Estimates, from a fitted model

For each compound: ML-estimated forbidden gap [electron volts]; ML-estimated Debye temperature [kelvins]
TaGa8Se8: 1.63 223
Zn2GaAgS4: 2.81 302
Sr4Ir6O13 (Amm2): 0.91 314
Cd0.01Hg0.99O: 2.18 144
ErV2PrO8 (I41/amd): 3.45 396
BaYAgS3: 2.61 263
Cd8Ga5O15F: 2.97 343
Sc5AgTe8: 0.52 203
In0.08Al0.92N: 5.14 844
Bi2La8Se15: 0.96 231
MnHg5OF12: 3.22 185
CsPb0.9I3Sn0.1 (Pnma): 1.67 107
AlZnPSe: 2.76 357
Pb0.93Co0.07TiO3 (P4mm): 3.32 322
K1.25Na0.75PtBr4: 1.80 137
Fe6PbSe10: 0.44 244
CuVN2: 0.82 475
Cd0.61Hg0.39Se: 0.80 164
Li2ErCl5: 6.84 245
Sn0.2Ge0.8O2 (P42/mnm): 4.30 686
Sr2ZnCo2Se2O2: 1.34 251
MgSbTe: 0.94 210
Ba0.4Sr1.6CuHg0.933O4.16: 1.59 294
AgAl0.97In0.03Se2: 2.58 210
MnGe9Te20: 0.48 165
Rb3Bi2I6Cl2.97Br0.03: 2.02 122
Zn0.4Mn0.6Ga2Se4: 2.45 237
Cs2LiLaSiS5: 3.81 208
Cs3Sb1.2Bi0.8Cl9: 2.81 150
KP3O8: 7.64 381
AgAlS6As2: 2.05 225
Ba3BN3: 1.73 212